Machine-learning estimates, not calculations

## rhombohedral LaAlO3, Li-on-Al substitution as a nearest neighbour of a single W atom replacing Al
ML-estimated HSE06 results
complex binding energy, Li_Al(-2) + W_Al(0) → Li_Al–W_Al(-2): 0.14 eV

## Hf0.5Zr0.5O2 in hafnia's polar orthorhombic form, with Hf and Zr in alternate (001) planes, Re in place of one Hf atom paired with Zn substituting for Hf
ML-estimated HSE06 results
binding energy (positive if they attract) (Re_Hf(+3) + Zn_Hf(0) → Re_Hf–Zn_Hf(+3)): 0.5 eV

## alpha-Al2O3 (space group R-3c), Lu on Al's site next to Se on O's site
surrogate HSE06 results
reaction energy gain for Lu_Al(0) + Se_O(+1) → Lu_Al–Se_O(+1): 0.39 eV

## monoclinic ZrO2, Ge on Zr's site next to Sn on Zr's site
ML-HSE06 results
binding energy with the Fermi level at the conduction band's bottom: -0.37 eV

## bixbyite Y2O3, Sn_Y-Ti_Y complex
ML-estimated HSE06 results
remark: shallow levels aren't counted
charge transition level (+3/+2) below the conduction band minimum: 5.61 eV

## wurtzite AlN, nearest-neighbor pair of Y at an Al site and substitutional Te on the N sublattice
estimated HSE06 results
complex binding energy for total charge +1: 0.18 eV

## bulk 2H-WS2, 1NN complex of the Mg_W substitutional defect with Sn substituting for W
surrogate HSE06 results
binding energy of the complex formed via Mg_W(-1) + Sn_W(-1) → Mg_W–Sn_W(-2): 0.48 eV

## hexagonal La2O3 (space group P-3m1), Re on La's site next to interstitial Fe
surrogate HSE06 results
remark: shallow levels aren't counted
+4/+3 level, VBM-referenced: 2.3 eV

## beta-Si3N4 (space group P63/m), 1NN complex of Fe at an interstitial site with P substituting for Si
surrogate HSE06 results
defect-pair binding energy for P_Si(0) + Fe_i(0) → P_Si–Fe_i(0): 1.93 eV

## diamond, Sc_C–V_C pair in the -2 charge state
ML-predicted r2SCAN results
migration barrier: 7.33 eV

## GaP (space group F-43m), O on interstitial sites with charge -2, zinc-blende
ML-estimated HSE06 results
migration barrier: 1.81 eV

## wurtzite ZnO (space group P63mc), 1NN complex of Nb substituting for Zn with a single Cl interstitial
surrogate HSE06 results
remark: shallow levels aren't counted
thermodynamic +4/+3 level above the valence band: 1.07 eV